{"formula": "NiRhO", "sg": "Pnma", "xc": "ML-r2SCAN meta-GGA", "interband imaginary permittivity ε″ at 5 eV": 5.38}
{"formula": "monoclinic NiZn2Rb3F9(001)", "sg": "C2/m, monoclinic", "case": "from the bulk band edges", "xc": "ML-HSE06 hybrid DFT", "electron affinity χ [eV]": 1.00}
{"formula": "Sr4Ag3F12", "sg": "Im-3", "xc": "ML-r2SCAN meta-GGA", "ΘD from the first moment of the phonon DOS [K]": 346}
{"formula": "monoclinic CdSiF6", "sg": "C2/c, monoclinic", "xc": "ML-r2SCAN meta-GGA", "Poisson coefficient": 0.220}